None of the values below was calculated or measured; each is a machine-learned estimate of what the named method would yield. Some random noise has been added.

This section concerns interstitial Mn next to interstitial Ti in zinc-blende ZnS (F-43m), whose binding energy (positive if they attract) (between neutral defects) in ML-DFT-HSE06 is 2.5 eV.
The value we adopt for the ML-DFT-HSE06 association energy for neutral defects (isolated defects minus complex) of Sb on N's site next to interstitial Zr in BN (F-43m) is 0.1 eV.
Next is Ag occupying one Mo site and the Y_Mo substitutional defect side by side in 1L-MoS₂, where ML-DFT-HSE06 puts the neutral binding energy (referenced to the two isolated neutral defects, positive if pairing is favoured) at 0.79 eV.
According to ML-DFT-HSE06, the association energy for neutral pair from neutral constituents (positive means attraction) for a vacancy–As defect pair (v<sub>Mo</sub>–As<sub>Mo</sub>) in 2H-molybdenum disulphide equals about 0.6 eV.
